Calculated results with some random noise added

| Formula | Symmetry | Case | Functional | Remark | Result |
|---|---|---|---|---|---|
| 4H-silicon carbide | No. 186 | Al-for-Si substitution complexed with a Si monovacancy | approximate HSE06 | Al_Si–v_Si(0) can rearrange into a lower defect; Al_Si–v_Si(-1) can rearrange into a lower defect; Al_Si–v_Si can rearrange into a lower defect | acceptor ionization energy (0/−) 0.92 eV |
| 2H-MoS2 | P63/mmc | Nb on Mo's site next to a vacancy of Mo | approximate HSE06 | Nb_Mo–v_Mo(-3) may not be converged | transition level ε(2−/3−) measured from the VBM 1.28 eV |
| wurtzite gallium nitride | No. 186 | Ca-for-Ga substitution complexed with F in an interstitial position | approximate HSE06 | Ca_Ga–F_i can rearrange into a lower defect; F_i can rearrange into a lower defect | pairing energy (positive if bound) for Ca_Ga (q = -1) + Fᵢ (q = -1) → (Ca_Ga-Fᵢ) (q = -2) -0.11 eV |
| zincblende zinc selenide | No. 216 | Se monovacancy complexed with a Se monovacancy | approximate HSE06 | - | transition level ε(4+/2+) measured from the VBM 0.27 eV |
| GaP | F-43m | Ti migration by the vacancy mechanism, zinc-blende, on Ga's site, paired with a vacancy of Ga, charge -2 | approximate r2SCAN | - | ΔEm for 3D migration 1.54 eV |
| aluminum arsenide | No. 216 | diffusion of the Ge_Al-V_Al complex, zinc-blende, 2- charge state | approximate HSE06 | - | ΔEm for 3D migration 2.01 eV |
| monoclinic gallium oxide | - | Be-for-Ga substitution complexed with a Ga interstitial | approximate HSE06 | Be_Ga–Ga_i(+2) has rearranged away from the named sites | pairing energy (positive if bound) for neutral defects 4.94 eV |
| YOF | R-3m | Be migration by the interstitial mechanism, rhombohedral, charge +2 | approximate r2SCAN | - | energy barrier for migration within the (0 0 1) plane 1.14 eV |